Machine-learning estimates, not calculations

compound; method; work of separation W_sep [J/m^2]
Cmcm ScSi(001) on I4/mcm Fe2B(001); ML-r2SCAN+rVV10; 3.2
tetragonal SrGa4(101)/hexagonal BaAg5(10-10) junction; ML-r2SCAN+rVV10; 2